Properties predicted by machine learning (not calculations).

| formula | space group | method | result |
|---|---|---|---|
| BiScCF2 | P3m1 | ML-HSE06 | refractive index 2.63 |
| SrAlO₄B | Ccc2 | ML-r²SCAN | α_e 2.92 |
| La₆ScS₈ | P-3m1 | ML-r2SCAN+rVV10 | net spin moment 0.000 Bohr magnetons per atom |
| Ca3Pm3TlSnN2 | R-3m | ML-r2SCAN+rVV10 | atomisation energy per atom 4.65 eV/atom |